About these data: all values are estimated by a machine-learned model of the named method and are neither calculated nor measured. Some random noise has been added.

Within ML-predicted DFT-HSE06, the pair binding energy (positive = bound) for neutral pair from neutral constituents for a pair made of W at a substitutional site and the vanadium interstitial in Ge comes to 2.4 eV.
With the ML-predicted DFT-HSE06 functional, the interstitial binding energy (relative to the existing neutral cluster and a distant neutral interstitial, positive if bound) for interstitial Pd bound to the dopant-decorated vacancy NV in diamond-cubic germanium works out to 3.4 eV.
Applied to the Ru-As pair (RuGe–AsGe) in zinc-blende Si0.5Ge0.5 (an ordered alloy), ML-predicted DFT-HSE06 gives the binding energy (positive if they attract) (between neutral defects) as about 1.2 eV.
Result for Ta on Si's site next to Zn on Si's site in diamond cubic Si (Fd-3m), ML-predicted DFT-HSE06 level, binding energy (positive if they attract) (between neutral defects): about 1.7 eV.
Result for the antimony–magnesium complex (Sb_Ge–Mg_Ge) in zinc-blende Si₀.₅Ge₀.₅ (an ordered alloy), ML-predicted DFT-HSE06 level, binding energy (positive if they attract) (between neutral defects): about 1.5 eV.
